According to ML-r2SCAN, SrAgCrTe3 in P21/c has a hole effective mass m_h* of 0.49 m₀.

According to ML-r2SCAN+rVV10 with HSE06 band edges, Fm-3m BaO(100) on R-3m KHoS2(10-11) (remark: 4f levels left out) has a valence-band edge of BaO above that of KHoS2 of 1.45 eV.

According to ML-r2SCAN, BaPd6As2 in P4/mmm, no. 123 has an intraband plasma energy at the r2SCAN level of 3.69 eV.

According to ML-HSE06, a Sn(As) center in FeAs4 in C222_1, no. 20 (remark: further charges may be stable) has an acceptor level (0/−1) above E_v of 0.43 eV.

At the ML-r2SCAN+rVV10 level, Ba2MnSiS5 in Cmc2_1, no. 36 shows a hole effective mass m_h* of 3.8 m₀.

At the ML-DD-RSH-CAM level, Eu on In's site in InAl2Sb3 in Cc (remark: further charges may be stable) shows an acceptor level (0/−1) above E_v of 0.45 eV.

According to ML-r2SCAN+rVV10 with HSE06 band edges, tetragonal Cu2HgGeS4 (001) covered by hexagonal NbN (10-11) (remark: this method failed a lab check) has a barrier height Φ_Bn of 0.50 eV.

At the ML-r2SCAN level, a RhBi/SiGe (110) Schottky contact shows an interfacial energy σ of -0.41 J/m².

According to ML-r2SCAN, a V(Rh)^0 center in Fe5Rh3 in Cmmm, no. 65 (under rhodium-rich conditions) has a formation enthalpy of 2.08 eV.

According to ML-PBE0, YGa3O6 in R3, no. 146 has a high-frequency dielectric constant ε_∞ of 3.83.

According to ML-r2SCAN+rVV10, Ag2SnSiTe4 in I-4, no. 82 has an isotopically pure average lattice thermal conductivity at 300 K (r2SCAN, BTE) of 0.45 W/(m K).

At the ML-r2SCAN level, RbTbSi2O6 in P-1, no. 2 shows an E_f of -3.19 eV atom⁻¹.